Estimates, from a fitted model

Table. ML-estimated stiffness coefficient C11 [GPa].
Cd2F15FePb2: 63
Ge0.01Si0.99: 160
InAl2TeBrO6: 130
Gd10Ni0.77Al3.23: 79
CeTe2Ag: 78
Mo0.42Sm0.58NbV: 170
NaLaO2 [P63/mmc]: 160
Al0.8Co6.32Ta0.8448Nb0.0352: 260
Mo3P7: 330
AlTe: 48
CuI2: 28
AuAgYb3Rb2Br15: 30
Ta0.98Zr0.02: 270
CaRu4Sb12: 170
Rh7Te: 330
PrSnCu2 [Fm-3m]: 130